Estimated by a model fitted to DFT

When a Pm-3m TmMg(100)/Pnma SrH2(100) junction is calculated with surrogate r²SCAN+rVV10 (remark: this method failed a lab check: work of separation), the W_sep is 1.5 J/m2.
When a P6_3/mmc Ti2AlC(0001)/Pnma NdScO3(100) junction is calculated with surrogate r²SCAN+rVV10 (remark: this method failed a lab check: work of separation), the W_sep is 2.6 J/m2.
We ran surrogate r²SCAN+rVV10 on a R-3m HgIn(01-12)/Fm-3m Al(110) junction and found that its W_sep is 1.2 J/m2.
When a P4/mmm NbIr(110)/Pca2_1 CoAsS(010) junction is calculated with surrogate r²SCAN+rVV10 (remark: this method failed a lab check: work of separation), the W_sep is 3.4 J/m2.
We ran surrogate r²SCAN+rVV10 on P6/mmm LaCu2(0001) on Pnma Pt3Ge2(001) and found that its W_sep is 2.4 J/m2.
When a R-3m PtCoO2(01-12)/Pnma Ir3Si4(100) junction is calculated with surrogate r²SCAN+rVV10, the W_sep is 2.6 J/m2.
When a Fm-3m Ni(100)/I4/mmm TiAl3(001) junction is calculated with surrogate r²SCAN+rVV10, the W_sep is 4.9 J/m2.
When an I4_1/a BaWO4(001)/I-42d MgGeP2(001) junction is calculated with surrogate r²SCAN+rVV10, the W_sep is 0.8 J/m2.
We ran surrogate r²SCAN+rVV10 on F-43m GaP(111)B on Fm-3m Xe(111) and found that its W_sep is 0.2 J/m2.
We ran surrogate r²SCAN+rVV10 on a Pnma PdGe(111)/Pm-3m MgAu(110) junction and found that its W_sep is 2.1 J/m2.
We ran surrogate r²SCAN+rVV10 on a P4_2/mnm Ti2N(111)/Fm-3m Co2MnGa(111) junction and found that its W_sep is 4.4 J/m2.
We ran surrogate r²SCAN+rVV10 on Ti-terminated 211 MAX-structured Ti2AlC(0001) covered by Ca(001) (remark: this method has passed no lab check, and failed one on pairs that react) and found that its W_sep is 2.1 J/m2.
When an Aem2 Ta3S2(010)/Pmmm KAuO2(011) junction is calculated with surrogate r²SCAN+rVV10 (remark: this method failed a lab check: work of separation), the W_sep is 0.4 J/m2.
We ran surrogate r²SCAN+rVV10 on a P4/nmm WO3(001)/I-42m Cu2WS4(001) junction and found that its W_sep is 0.3 J/m2.
We ran surrogate r²SCAN+rVV10 on a P6_3/mmc Os(10-11)/P6_3/mmc Be(0001) junction and found that its W_sep is 4.9 J/m2.
When a P6_3/mmc Co(0001)/I4/mmm Nd2O2Te(103) junction is calculated with surrogate r²SCAN+rVV10 (remark: this method failed a lab check: work of separation), the W_sep is 1.6 J/m2.